Compound & Method & Remark & Ideal work of separation (W_sep) [J/m2] \\
\hline
Pm-3m BaMoO3(100) on P4/nmm WO3(001) & ML-r2SCAN+rVV10 & this method failed a lab check & 1.72 \\
hexagonal LiO (10-10)/cubic TiC (100) interface & ML-r2SCAN+rVV10 & this method failed a lab check & 1.15 \\
tetragonal Ba3TiS5 (001)/hexagonal Mg (10-10) interface & ML-r2SCAN+rVV10 & this method failed a lab check & 0.83 \\
tetragonal ZnSnP2 (110)/cubic Cu (100) interface, coincidence cell 2 & ML-r2SCAN+rVV10 & this method failed a lab check & 2.07 \\
cubic TiN (100)/orthorhombic Ag3PS4 (110) interface & ML-r2SCAN+rVV10 & this method failed a lab check & 0.78 \\
P-3m1 PtSe2(0001) on Pm-3m BaSnO3(110) & ML-r2SCAN+rVV10 & this method failed a lab check & 0.37 \\
P4/mmm NbIr(100) on I-42d CuInTe2(110) & ML-r2SCAN+rVV10 & this method failed a lab check & 2.59 \\
hexagonal V2AlC (0001)/orthorhombic CuTe (001) interface & ML-r2SCAN+rVV10 & this method failed a lab check & 2.25 \\
cubic KMnF3 (110)/orthorhombic Y3GaO6 (110) interface & ML-r2SCAN+rVV10 & this method failed a lab check & 1.31 \\
cubic TbAs (100)/cubic ZnSe (110) interface, coincidence cell 2 & ML-r2SCAN+rVV10 & this method failed a lab check & 0.51 \\
F-43m SiGe(110) on F-43m YNiBi(110) & ML-r2SCAN+rVV10 & this method failed a lab check & 1.92 \\
cubic Sc2O3 (100)/trigonal Rb2PtC2 (11-20) interface & ML-r2SCAN+rVV10 & this method failed a lab check & 1.20 \\
hexagonal SrPd5 (10-10)/rhombohedral RbSmSe2 (0001) interface & ML-r2SCAN+rVV10 & this method failed a lab check & 0.83 \\
cubic Ag (100)/tetragonal AuBr (001) interface & ML-r2SCAN+rVV10 & this method failed a lab check & 0.44 \\
rhombohedral KDyS2 (10-11)/Cu3SbSe4 (110) (Pmn2_1) interface & ML-r2SCAN+rVV10 & this method failed a lab check & 0.50 \\
tetragonal ZrH2 (101)/tetragonal InGaSb2 (100) [zincblende (110)] interface & ML-r2SCAN+rVV10 & this method failed a lab check & 1.15 \\